Output of a DFT surrogate for known or invented materials

non-crystalline W–Al–Ta (63 at.% W, 20 at.% Al and 17 at.% Ta) | ML-r²SCAN (remark: a learned potential made the glass) | ΔE_form 0.23 eV/atom
Ca2V2O7 (space group P21/c), (10-1) surface, from the bulk band edges | ML-r²SCAN | IP 7.64 eV
CuZn2AlSe4 (space group I-42m), Nd at the Cu position, in the growth that favours it most | ML-r²SCAN with HSE06 band edges (remark: further charges may be stable) | formation energy ΔE_f with the Fermi level at the center of the bandgap 3.06 eV
HAsO3 (space group R-3c) | ML-r²SCAN+U | predicted VBM–CBM gap 2.89 eV
ScSbSe3 (space group #160) | ML-r²SCAN+rVV10 | static k value 42.1
MoAg (space group Fd-3m) | ML-GGA-PBEsol | enthalpy of formation 0.23 eV/atom
amorphous In66B28Li6 oxide | ML-r²SCAN+rVV10 (remark: a learned potential made the glass) | ΔE_form -2.04 eV/atom
BaTi2O5 (010) surface (space group #59) | ML-r²SCAN | surface energy 0.84 J/m^2
Ni2Sn5 (001) surface (space group #129) | ML-r²SCAN | WF 4.35 eV
FeCu3SiO6 (space group #166), T = 300 K | ML-r²SCAN | lattice thermal conductivity without isotope scattering 9.1 W/(m·K)
Co (0001) on ThO2 (110) | ML-r²SCAN+rVV10 with HSE06 band edges | n-type Schottky barrier 2.95 eV
LuCu on a-HfO2 | ML-r²SCAN (remark: a learned potential made the glass) | W_sep (unrelaxed) 3.52 J/m^2